Calculated results with some random noise added

Calculations on Sr on Hf's site next to Y on Hf's site in HfO2 (space group Pca21) with approximate HSE06 yield an equilibrium binding energy at mid-gap of -0.19 eV. With approximate HSE06, we obtain for B at a Ga site paired with a Be atom occupying a Ga site in zinc-blende GaAs a binding energy (positive if they attract) (between neutral defects) of 0.03 eV. Calculations on a Hf_Y substitution paired with an O_i interstitial in cubic Y2O3 with approximate HSE06 yield a stabilization energy of the pair in Hf_Y(+1) + O_i(0) → Hf_Y–O_i(+1) of 0.02 eV. With approximate HSE06, we obtain for Si on the Zr sublattice and the F_i defect side by side in monoclinic ZrO2 (space group P21/c) (remark: Si_Zr–F_i can rearrange into a lower defect; the host may rearrange around Si_Zr–F_i(+2); F_i(+1) can rearrange into a lower defect; F_i can rearrange into a lower defect) a binding energy (positive if they attract) (Fermi level at the host's own trapped hole's level) of 0.02 eV. Calculations on a complex of one Li atom in place of a host Ga atom and Al occupying one Ga site at nearest-neighbour separation in wurtzite GaN with approximate HSE06 yield a binding energy associated with Al_Ga(0) + Li_Ga(+1) → Al_Ga–Li_Ga(+1) of 0.29 eV. With approximate HSE06, we obtain for C on Si's site next to C on Si's site in zinc-blende SiGe (space group F-43m) (an ordered alloy) (remark: C_Si–C_Si can rearrange into a lower defect; C_Si(0) can rearrange into a lower defect) a Fermi-level-dependent binding energy at mid-gap of -0.55 eV. Calculations on Ga on Si's site next to interstitial Cu in diamond cubic Si (space group Fd-3m) with approximate HSE06 yield a E_B (neutral) of 1.81 eV. With approximate HSE06, we obtain for the F-on-O substitution in the first coordination shell of the Na_Zn substitutional defect in wurtzite ZnO (remark: a level of Na_Zn may be missing) a binding energy (positive if they attract) (F_O(+1) + Na_Zn(-1) → F_O–Na_Zn(0)) of 1.64 eV. Calculations on the N monovacancy with Ge occupying one Al site as its nearest neighbour in 2H-AlN with approximate HSE06 yield a charge-neutral pair binding energy of 3.06 eV. With approximate HSE06, we obtain for the P-on-S substitution and O on the S sublattice side by side in bulk 2H-MoS2 a neutral complex dissociation energy of 0.46 eV. Calculations on a nearest-neighbor pair of an O_i interstitial and an oxygen interstitial in α-quartz SiO2 (space group P3221) with approximate HSE06 yield a binding energy (positive if they attract) (O_i(-1) + O_i(0) → O_i–O_i(-1)) of 1.85 eV. With approximate HSE06, we obtain for a vacancy on the Al sublattice directly beside F occupying one O site in θ-Al2O3 a binding energy (positive if they attract) (F_O(+1) + v_Al(0) → F_O–v_Al(+1)) of 0.72 eV. Calculations on a nearest-neighbor pair of P at a Si site and B on the Si site in Si2N2O (space group Cmc21) with approximate HSE06 yield a binding energy (positive if they attract) (B_Si(0) + P_Si(+1) → B_Si–P_Si(+1)) of 0.61 eV. With approximate HSE06, we obtain for a complex of magnesium at a gallium site and silicon at a gallium site in β-Ga2O3 a binding energy (positive if they attract) (Mg_Ga(-1) + Si_Ga(+1) → Mg_Ga–Si_Ga(0)) of 0.7 eV. With approximate HSE06, we obtain for Be on Si's site next to interstitial H in 4H-SiC a binding energy associated with Be_Si(-1) + H_i(+1) → Be_Si–H_i(0) of 2.01 eV. With approximate HSE06, we obtain for a La atom occupying a Hf site paired with La on the Hf site in Hf0.5Zr0.5O2 in hafnia's polar orthorhombic form, with Hf and Zr in alternate (001) planes (remark: the host may rearrange around La_Hf–La_Hf(0); La_Hf–La_Hf can rearrange into a lower defect) a binding energy of the complex formed via La_Hf(0) + La_Hf(0) → La_Hf–La_Hf(0) of 0.26 eV. With approximate HSE06, we obtain for Ga on Sn's site next to Ta on Sn's site in rutile SnO2 (space group P42/mnm) a fixed-charge binding energy for Ga_Sn(-1) + Ta_Sn(+1) → Ga_Sn–Ta_Sn(0) of 0.94 eV. Calculations on Li on the Be site next to an extra, interstitial H atom in wurtzite BeO (space group P63mc) with approximate HSE06 yield a E_B (neutral) of 7.01 eV. Calculations on As at a site normally held by Ge next to one Si atom in place of a host Ge atom in germanium with approximate HSE06 yield an association energy for As_Ge(+1) + Si_Ge(0) → As_Ge–Si_Ge(+1) of 0 eV. With approximate HSE06, we obtain for a nearest-neighbor pair of substitutional N on the O sublattice and a N_O substitution in HfSiO4 (space group I41/amd) (remark: the host may rearrange around N_O–N_O(+3)) an energy gain upon N_O(+1) + N_O(+2) → N_O–N_O(+3) of 4.24 eV. With approximate HSE06, we obtain for a nearest-neighbor pair of a vacancy on the In site and substitutional Zr on the In sublattice in bixbyite In2O3 (space group Ia-3) a binding energy (positive if they attract) (between neutral defects) of 1.38 eV. Calculations on Mg on C's site next to interstitial C in diamond with approximate HSE06 yield a binding energy (positive if they attract) (Mg_C(-2) + C_i(0) → Mg_C–C_i(-2)) of 2.56 eV. Calculations on the B_N-Be_B pair in bulk hexagonal BN with approximate HSE06 (remark: B_N–Be_B(+3) may not be converged; B_N(+1) may not be converged) yield a complex binding energy for total charge +3 of 6.19 eV. With approximate HSE06, we obtain for O at a N site next to an extra, interstitial H atom in β-Si3N4 (remark: the host may rearrange around O_N(-1)) a binding energy associated with O_N(-1) + H_i(-1) → O_N–H_i(-2) of -0.43 eV.